Machine-learning estimates, not calculations

surrogate r²SCAN+rVV10 gives CuSe₂ (101)/KSnAs (101̄0) (remark: this method failed a lab check: work of separation) a work of separation of 0.78 J/m².

surrogate r²SCAN+rVV10 gives V (111)/cubic TaN (100) a work of separation of 4.48 J/m².

surrogate r²SCAN+rVV10 predicts that the CuZn (110)–LiF (001) (rock salt structure) interface (remark: this method failed a lab check: a work of adhesion's change between two substrates) has a work of separation of 0.34 J/m².

surrogate r²SCAN+rVV10 gives Ir₂Si (100)/Co₂FeSi (100) a work of separation of 5.06 J/m².